Machine-learning estimates, not calculations

1. monoclinic CoGe(001) on a monoclinic Pd7Se2(001) substrate: ML-r²SCAN+rVV10 W_sep 3.52 J m-2
2. orthorhombic LaScO3(100) on a tetragonal AlInP2(112) [zincblende (110)] substrate: ML-r²SCAN+rVV10 W_sep 1.66 J m-2
3. half-Heusler ThNiSn(110) on a cubic ZrOS(110) substrate: ML-r²SCAN+rVV10 W_sep 1.44 J m-2
4. NaTl-type LiGa(100) on a rock-salt MgO(100) substrate: ML-r²SCAN+rVV10 (remark: this method failed a lab check: work of separation) W_sep 0.7 J m-2